# Predictions of a model fitted to DFT for possibly hypothetical materials

ML-r2SCAN+rVV10 and r2SCAN run on orthorhombic Cs4BiSb2Pb (P2_12_12_1) finished: highest electromechanical coupling constant K² (thickness mode) = 0.1 %
ML-r2SCAN+rVV10 run on triclinic BaZr6H3NF8 (P1) finished: theoretical density = 5.7 g cm⁻³
ML-r2SCAN+rVV10 with HSE06 band edges run on Cmc2_1 Ge2ON2(110)/Pmc2_1 AlGaN2(100) [wurtzite (11-20)] heterostructure finished: ΔE_c (film relative to the substrate) = -0.8 eV
ML-r2SCAN+rVV10 run on monoclinic Li2Pb2US6 (C2) finished: magnetic moment per atom = 0.00 μB per atom